# Neural-network predictions for possibly hypothetical materials

Bi₂OSe₂ in R3m, No. 160 by ML-r2SCAN and r2SCAN+rVV10 => high-frequency relative permittivity 12.9
CoOF in Pmma by ML-r2SCAN+U and HSE06 => high-frequency relative permittivity 4.55
K2Li2CeGeSe5 in C2/c by ML-r²SCAN => r2SCAN electronic dielectric constant 5.86
Mo₂WO₈ in Cm, No. 8 by ML-r2SCAN+U and HSE06 => high-frequency relative permittivity 5.24
Nb₂USe₂O₁₄ in P-1, No. 2 by ML-HSE06 => high-frequency relative permittivity 3.87
Li2P2S6 in C2/m by ML-HSE06 => high-frequency relative permittivity 4.51
InHgPS in R3, No. 146 by ML-HSE06 => high-frequency relative permittivity 8.5
MgTiAs₂O₈ in P6₃/m, No. 176 by ML-r²SCAN => high-frequency relative permittivity 3.61
HfW₃Se₂S₆ in P-6m2, No. 187 by ML-r2SCAN and r2SCAN+rVV10 => high-frequency relative permittivity 10.7
V₂CuF₁₂ in P-1, No. 2 by ML-r2SCAN+U+rVV10 and HSE06 => high-frequency relative permittivity 2.70
PdAu2F9 in C2/m by ML-r²SCAN => r2SCAN electronic dielectric constant 5.91
Ti₃Nd₂O₉ in Cm, No. 8 by ML-r2SCANh => high-frequency relative permittivity 5.32
TiMgN₂ in R-3m, No. 166 by ML-HSE06, on the structure from r2SCANh => high-frequency dielectric constant (HSE06) 8.7
Sc₂CeNa₃S₆ in C2/m, No. 12 by ML-r²SCAN => r2SCAN electronic dielectric constant 5.14
BiTlSe₃ in Cmc2₁, No. 36 by ML-r2SCAN and r2SCAN+rVV10 => high-frequency relative permittivity 13.6
Rb2CaCeS4 in P2/m by ML-HSE06 => high-frequency relative permittivity 4.52
NbTa₂LaN₆ in C2/m, No. 12 by ML-HSE06 => high-frequency relative permittivity 8.2
SrSbF₅ in Pbcm, No. 57 by ML-r²SCAN => high-frequency relative permittivity 2.48
GaCs₆Sb₃ in P2₁/m, No. 11 by ML-r2SCAN and r2SCAN+rVV10 => high-frequency relative permittivity 6.82
In₂ZnTe₂S₂ in C2, No. 5 by ML-r2SCAN and r2SCAN+rVV10 => high-frequency relative permittivity 7.38
CrMgYS₄ in Imma, No. 74 by ML-r2SCANh => high-frequency relative permittivity 5.63
Ca2ZnO3 in C2/c by ML-r²SCAN => high-frequency relative permittivity 3.75
U₂PaCs₃O₉ in P-3m1, No. 164 by ML-HSE06 => high-frequency relative permittivity 4.17
AlLaO₃ in Pnma, No. 62 by ML-PBE0 => high-frequency relative permittivity 4.10